* amorphous La0.5Y0.5O1.29N0.14 on Si: ML-r²SCAN with hybrid band edges (remark: a learned potential made the glass; this method failed a lab check) conduction band offset (barrier for electrons) 1.39 eV
* amorphous Ba2Ta2O7 on 4H-SiC: ML-r²SCAN with hybrid band edges (remark: a learned potential made the glass; this method failed a lab check) conduction band offset (barrier for electrons) 0.37 eV
* amorphous ZrO1.45N0.36 on InP: ML-r²SCAN with hybrid band edges (remark: a learned potential made the glass; this method failed a lab check) conduction band offset (barrier for electrons) 1.66 eV
* amorphous In2Si2O7 on Ge: ML-r²SCAN with hybrid band edges (remark: a learned potential made the glass; this method failed a lab check) conduction band offset (barrier for electrons) 0.95 eV
* amorphous Al2Sn2O7 on Ge: ML-r²SCAN with hybrid band edges (remark: a learned potential made the glass; this method failed a lab check) conduction band offset (barrier for electrons) 0.30 eV
* amorphous Sc0.8Zr0.2O1.6 on 4H-SiC: ML-r²SCAN with hybrid band edges (remark: a learned potential made the glass; this method failed a lab check) conduction band offset (barrier for electrons) 0.50 eV
* amorphous Ta0.6Pr0.4O2.1 on Si: ML-r²SCAN with hybrid band edges (remark: a learned potential made the glass; this method failed a lab check; 4f levels left out) conduction band offset (barrier for electrons) 1.23 eV
* amorphous Zr0.6Hf0.4O1.22N0.52 on monolayer MoSe2: ML-r²SCAN with hybrid band edges (remark: a learned potential made the glass; this method failed a lab check) conduction band offset (barrier for electrons) 1.23 eV
* amorphous Ge2Ga2O7 on GaN: ML-r²SCAN with hybrid band edges (remark: a learned potential made the glass; this method failed a lab check) conduction band offset (barrier for electrons) 0.75 eV
* amorphous Nb1Zn1.52N0.65 on monolayer MoTe2: ML-r²SCAN with hybrid band edges (remark: a learned potential made the glass; this method failed a lab check) conduction band offset (barrier for electrons) 0.93 eV
* amorphous Nb2O5 on InSb: ML-r²SCAN with hybrid band edges (remark: a learned potential made the glass; this method failed a lab check) conduction band offset (barrier for electrons) 1.71 eV
* amorphous ScGaO3 on GaN: ML-r²SCAN with hybrid band edges (remark: a learned potential made the glass; this method failed a lab check) conduction band offset (barrier for electrons) 1.17 eV
* amorphous Ca0.6Si0.4O1.2Sb0.13 on 4H-SiC: ML-r²SCAN with hybrid band edges (remark: a learned potential made the glass; this method failed a lab check) conduction band offset (barrier for electrons) 0.69 eV
* amorphous B2Ca2O5 on GaN: ML-r²SCAN with hybrid band edges (remark: a learned potential made the glass; this method failed a lab check) conduction band offset (barrier for electrons) 2.67 eV
* amorphous LaO1.29N0.14 on 1L-MoTe2: ML-r²SCAN with hybrid band edges (remark: a learned potential made the glass; this method failed a lab check) conduction band offset (barrier for electrons) 2.65 eV
* amorphous Ge0.6Ti0.4O1.45N0.36 on 4H-SiC: ML-r²SCAN with hybrid band edges (remark: a learned potential made the glass; this method failed a lab check) conduction band offset (barrier for electrons) 0.07 eV
* amorphous BTmO3 on 1L-MoTe2: ML-r²SCAN with hybrid band edges (remark: a learned potential made the glass; this method failed a lab check; 4f levels left out) conduction band offset (barrier for electrons) 2.59 eV
* amorphous Si0.8Tm0.2O1.9 on SiGe3: ML-r²SCAN with hybrid band edges (remark: a learned potential made the glass; this method failed a lab check; 4f levels left out) conduction band offset (barrier for electrons) 3.54 eV
* amorphous PTaO5 on monolayer WS2: ML-r²SCAN with hybrid band edges (remark: a learned potential made the glass; this method failed a lab check) conduction band offset (barrier for electrons) 0.62 eV
* amorphous In0.8Nb0.2O1.7 on AlGaAs2: ML-r²SCAN with hybrid band edges (remark: a learned potential made the glass; this method failed a lab check) conduction band offset (barrier for electrons) -1.24 eV
* amorphous Al0.8P0.2O1.5 on GaN: ML-r²SCAN with hybrid band edges (remark: a learned potential made the glass; this method failed a lab check) conduction band offset (barrier for electrons) 3.28 eV
* amorphous La2O3 on InGaAs2: ML-r²SCAN with hybrid band edges (remark: a learned potential made the glass; this method failed a lab check) conduction band offset (barrier for electrons) 2.70 eV
* amorphous Al0.6Lu0.4O1.5 on SiGe: ML-r²SCAN with hybrid band edges (remark: a learned potential made the glass; this method failed a lab check) conduction band offset (barrier for electrons) 2.22 eV
* amorphous Sm0.9La0.1O1.5 on monolayer WS2: ML-r²SCAN with hybrid band edges (remark: a learned potential made the glass; this method failed a lab check; 4f levels left out) conduction band offset (barrier for electrons) 2.98 eV
* amorphous Sr0.5Ta0.5O1.07N0.46 on GaN: ML-r²SCAN with hybrid band edges (remark: a learned potential made the glass; this method failed a lab check) conduction band offset (barrier for electrons) 1.48 eV
* amorphous Hf0.6Al0.4O1.8 on Ge: ML-r²SCAN with hybrid band edges (remark: a learned potential made the glass; this method failed a lab check) conduction band offset (barrier for electrons) 2.87 eV
* amorphous Hf0.6Ga0.4O1.8 on 1L-MoS2: ML-r²SCAN with hybrid band edges (remark: a learned potential made the glass; this method failed a lab check) conduction band offset (barrier for electrons) 1.72 eV
* amorphous B2S3 on 4H-SiC: ML-r²SCAN with hybrid band edges (remark: a learned potential made the glass; this method failed a lab check) conduction band offset (barrier for electrons) 1.73 eV
* amorphous Sn0.8Ta0.2O2.1 on 4H-SiC: ML-r²SCAN with hybrid band edges (remark: a learned potential made the glass; this method failed a lab check) conduction band offset (barrier for electrons) -1.39 eV
* amorphous Zn0.7Zr0.3O1.3 on GaN: ML-r²SCAN with hybrid band edges (remark: a learned potential made the glass; this method failed a lab check) conduction band offset (barrier for electrons) 0.32 eV
* amorphous Al0.6Pr0.4O1.5 on monolayer WS2: ML-r²SCAN with hybrid band edges (remark: a learned potential made the glass; this method failed a lab check; 4f levels left out) conduction band offset (barrier for electrons) 2.80 eV
* amorphous Ta0.7La0.3O2.2 on In2AsP: ML-r²SCAN with hybrid band edges (remark: a learned potential made the glass; this method failed a lab check) conduction band offset (barrier for electrons) 2.57 eV